Estimates, from a fitted model

For each compound: ML-estimated volume per atom [Å^3]; ML-estimated microhardness [GPa]; ML-estimated formation enthalpy [eV/atom]
K2NaNdB2O6 (Pbcm) | 13.8 4.20 -2.8
MnH26C14O6 | 8.8 1.56 -0.37
DyAg3Sb2 | 22 1.54 -0.41
Mg4DyBaO7 | 12.4 8.7 -3.2
NiYbH3 | 8.8 4.63 -0.53
Ho2PCaO6 | 12.4 8.0 -3.6
ZnHoRbSe3 | 28 1.71 -1.6
NaSr4CuO4(AlO3)2 | 13.5 7.8 -2.7
Na3CrC6N6 | 16.5 1.67 -0.14
Ce2SbN | 25 5.1 -1.5
Li0.7Na0.3NiPO4 | 10.3 6.7 -2.3
BiZn2BAs2S10 | 23 1.82 -0.41
GaGdS2 | 22 2.34 -1.6
Ag2In2V5SmO18 | 14.4 5.4 -2.2
Ba2NaBO3F2 | 15.2 3.83 -3.2
PbRuBrO4 | 17.2 2.56 -1.1